Calculated results with some random noise added

* 4H-CSi, interstitial oxygen atom next to scandium substituting for silicon (O_i–Sc_Si): approximate DFT-HSE06 transition level above valence band (+1/0) -0.39 eV